Learned estimates of DFT results (not first-principles results):

ML-r2SCAN+rVV10 gives thallium rhenium oxide (TlReO<sub>4</sub>) [Pbcn, orthorhombic] an estimated E<sub>gap</sub> of 3.33 eV. ML-r2SCAN+rVV10 with HSE06 band edges predicts that the Ti<sub>3</sub>C<sub>2</sub>Cl<sub>2</sub>–h-BN monolayer interface (remark: this method failed a lab check) has an electron Schottky barrier of 3.57 eV. ML-HSE06 with spin–orbit coupling gives the In<sub>0.625</sub>Ga<sub>0.375</sub>As/GaSb heterojunction (substrate: InAs(001)) (remark: this method failed a lab check) a valence band discontinuity ΔE<sub>v</sub> (positive if higher in In<sub>0.625</sub>Ga<sub>0.375</sub>As) of -0.46 eV. ML-r2SCAN+rVV10 gives Ba2ScAg3Bi4 [P-4m2] a formation energy of -0.58 eV atom⁻¹. ML-RPBE predicts that the (21-30) surface of NaSrP [P63/mmc] has a DFT-RPBE adsorption energy E<sub>ads</sub> of O of -0.18 eV. ML-r2SCAN+rVV10 with HSE06 band edges gives the orthorhombic SrSn(010)/cubic PtP<sub>2</sub>(100) interface (remark: this method failed a lab check) an electron Schottky barrier of 1.05 eV. ML-r2SCAN gives yttrium hafnium aluminum nitride (Y<sub>2</sub>HfAlN) [P4/mmm, tetragonal] an average linear thermal expansion coefficient at 300 K of 7.9 ppm/°C. ML-r2SCAN+rVV10 gives amorphous B85Sc15 oxynitride with 35% N (remark: a learned potential made the glass) a ΔE<sub>f</sub> of -2.09 eV atom⁻¹.